A fitted model's guesses

Calculations on Al at infinite dilution in bcc As with ML-DFT-r2SCAN yield a heat of solution from its element of -0.71 eV.
Calculations on Ba at infinite dilution in bcc Mo with ML-DFT-r2SCAN yield a heat of solution from its element of 6.23 eV.